{"compound": "rhombohedral N3Ni5SrTc", "space_group": "R3m", "system": "(01-12) surface", "method": "ML-r2SCAN", "adsorption energy of S by r2SCAN [eV]": -2.2}
{"compound": "trigonal NpO6ScY", "space_group": "P-31c", "system": "point defect Mg_Sc", "method": "ML-r2SCAN with HSE06 band edges", "remark": "further charges may be stable", "transition level above valence band (0/-1) [eV]": 1.0}
{"compound": "HfTeSe in bilayer form", "method": "ML-r2SCAN+rVV10", "remark": "this method failed a lab check", "work of separation [J/m²]": 0.29}
{"compound": "cubic CuGa2Li", "space_group": "Fm-3m", "method": "ML-r2SCAN", "remark": "without LO-TO splitting", "top optical phonon [cm-1]": 333}
{"compound": "Se-Ag-In glass (31 at.% Ag and 15 at.% In, balance Se)", "method": "ML-r2SCAN+rVV10", "remark": "a learned potential made the glass", "Young's modulus [GPa]": 36}
{"compound": "Cu(111)–YF3(001) (β-YF3 type) interface", "method": "ML-r2SCAN+rVV10 with HSE06 band edges", "electron barrier [eV]": 4.5}
{"compound": "a-SiO2/a-HfO2 (oxide layer: 75% Ga + 25% Gd)", "method": "ML-r2SCAN", "remark": "a learned potential made the glass; this method failed a lab check; the HfO2 is largely crystalline", "threshold shift [V]": -0.06}
{"compound": "tetragonal Fe2InPd5", "space_group": "I4/mmm", "system": "neutral point defect V_Pd, Pd-rich", "method": "ML-r2SCAN", "defect formation energy [eV]": 1.4}
{"compound": "monoclinic BN2O3PTh", "space_group": "P2_1/c", "system": "point defect F_O, in the growth limit that most favours this defect", "method": "ML-r2SCAN with HSE06 band edges", "remark": "further charges may be stable", "formation energy with Fermi level in mid gap [eV]": 1.2}
{"compound": "Ru(0001)–Ta-terminated Ta2N(0001) (ε-Fe2N type) interface", "method": "ML-r2SCAN+rVV10", "remark": "this method failed a lab check", "work of separation [J/m²]": 6.3}
{"compound": "monoclinic As3Nd2Rb3Se6Tb4", "space_group": "Cc", "method": "ML-r2SCAN+rVV10", "shear modulus [GPa]": 30}
{"compound": "SiC2N4(100) [Pn-3m]/Bi2Se3(0001) [R-3m] interface", "method": "ML-r2SCAN+rVV10 with HSE06 band edges", "valence offset (film less substrate) [eV]": -1.5}